formula & symmetry & case & theory & remark & result \\
\hline
In$_{0.75}$Ga$_{0.25}$As$_{0.625}$P$_{0.375}$/GaAs$_{0.125}$Sb$_{0.875}$ interface, strained to InP (110) & - & - & ML-HSE06+SOC & this method failed a lab check & hole barrier from the first layer into the second -0.89 eV \\
Ti3Fe5Al & P63/mcm & - & ML-r²SCAN & - & shear modulus 82 GPa \\
NaTaS$_{3}$ & C2/c & - & ML-r²SCAN & without LO-TO splitting & highest zone-center phonon 440 cm-1 \\
MgNi2Ag & Fm-3m & Ag and Mg on each other's sites, charge: 0 & ML-r²SCAN & - & energy to exchange two nearby atoms -0.05 eV \\
MnV$_{12}$Co & I4/mcm & - & ML-r²SCAN & - & formation energy -0.05 eV/atom \\
P63/mmc Hf2S(0001) on Cmcm TlI(010) & - & - & ML-r2SCAN+rVV10 with HSE06 band edges & this method failed a lab check & electron barrier 0.77 eV \\
CeCoSi & Pnma & (011) surface & ML-RPBE & - & adsorption energy of H by RPBE -0.56 eV \\
largely disordered LaRu/a-SiO$_{2}$ gate stack & - & - & ML-r²SCAN & a learned potential made the glass; this method failed a lab check & effective work function 2.94 eV \\
PtY/a-HfO$_{2}$ gate stack & - & - & ML-r²SCAN & a learned potential made the glass; this method failed a lab check & effective work function 3.45 eV \\
PoVO$_{4}$ & P2$_{1}$ & - & ML-r2SCAN+U and HSE06 & - & electronic permittivity 5.57 \\
Pnma Bi$_{2}$S$_{3}$(100) grown on P$\bar{3}$m1 BaMg$_{2}$Bi$_{2}$(10$\bar{1}$1), fit 4 & - & - & ML-r2SCAN+rVV10 & this method failed a lab check & work of separation 0.45 J/m² \\
PbSc$_{2}$Ge$_{3}$O$_{10}$ & P2$_{1}$/m & - & ML-r²SCAN & - & static dielectric constant 16.8 \\
Lu$_{2}$AuZn(110) surface & Fm$\bar{3}$m & - & ML-r²SCAN & - & work function 3.69 eV \\
SnGd$_{4}$N$_{3}$ & P6$_{3}$/mmc & - & ML-r²SCAN & - & shear modulus 76 GPa \\
Se-Sb glass (37 at.% Sb, balance Se) & - & - & ML-r2SCAN+rVV10 & a learned potential made the glass & density 5.19 g/cm³ \\
C16H24MgNb2O8 & P-1 & - & ML-HSE06 & - & estimated band gap 3.82 eV \\
BaCa3Al & Pm-3m & - & ML-r²SCAN & - & bulk modulus 20.9 GPa \\
Sc$_{3}$Se$_{4}$ & I$\bar{4}$3d & - & ML-r2SCAN, quasi-harmonic to first order & - & mean linear thermal expansion at 300 K by r2SCAN 18.5 10⁻⁶/K \\
ordered Rb$_{0.125}$Na$_{0.875}$CCl$_{2}$ & P1 & - & ML-r2SCAN+rVV10 & - & formation energy -1.06 eV/atom \\
ordered GaAs$_{0.875}$P$_{0.125}$ & Fmm2 & $\mathrm{Ga_{i}}$ diffusion, ion charge: 3, path: the easiest & ML-HSE06 on a learned potential's paths & - & migration barrier 0.77 eV \\
VSi-terminated V$_{3}$Si(001) covered by Sr(001) & - & - & ML-r2SCAN+rVV10 & this method failed a lab check & work of separation 1.76 J/m² \\
Ag$_{2}$Nb$_{2}$S$_{5}$ & C2/m & - & ML-r²SCAN & - & formation energy -0.80 eV/atom \\
gallium orthoarsenate & Pnma & neutral missing Ga atom ($\mathrm{V_{Ga}}$), under gallium-rich conditions & ML-r²SCAN & - & formation energy 10.40 eV \\
C$_{9}$H$_{10}$Au$_{2}$N$_{2}$ & P$\bar{1}$ & - & ML-r2SCAN+rVV10 & - & estimated band gap 2.52 eV \\
In$_{0.6875}$Al$_{0.3125}$As$_{0.3125}$Sb$_{0.6875}$/GaSb interface, strained to GaSb (110) & - & - & ML-HSE06+SOC & this method failed a lab check & hole barrier from the first layer into the second -0.13 eV \\
Ca$_{5}$Ho$_{10}$Zn$_{6}$Ge$_{4}$ & P4/mbm & - & ML-r²SCAN & 4f levels left out & estimated band gap 0.00 eV \\
Mg$_{4}$Sc$_{5}$Ir$_{4}$Pt$_{4}$Au & P4/mmm & - & ML-r²SCAN & - & formation energy -0.99 eV/atom \\
F$\bar{4}$3m ScNiBi(110)/I4$_{1}$/amd YVO$_{4}$(100) heterojunction & - & - & ML-r2SCAN+rVV10 with HSE06 band edges & - & valence offset (film less substrate) 4.20 eV \\
Ti3Rh5 on AlGaAs2(001) & - & - & ML-r²SCAN & - & interface energy 0.87 J/m² \\
B7AsP6 & R3m & interstitial H & an ML model of the study of a defect (r2SCAN, against HSE06's band edges) & further charges may be stable & defect's formation energy in mid-gap, under the growth that favours it 3.19 eV \\
β-Al$_{1.25}$Ga$_{0.75}$O$_{3}$/β-Ga$_{2}$O$_{3}$ interface, strained to β-Al$_{0.75}$In$_{0.5}$Ga$_{0.75}$O$_{3}$ (010) & - & - & an ML model of a dielectric-dependent hybrid+SOC & this method failed a lab check & hole barrier from the first layer into the second -0.08 eV \\
Mg$_{3}$Al$_{2}$N$_{4}$ & C2/c & interstitial S ($\mathrm{S_{i}}$) & an ML model of the study of a defect (r2SCAN, against HSE06's band edges, with one trapped carrier's self-interaction removed) & further charges may be stable & defect's formation energy in mid-gap, under the growth that favours it 5.38 eV \\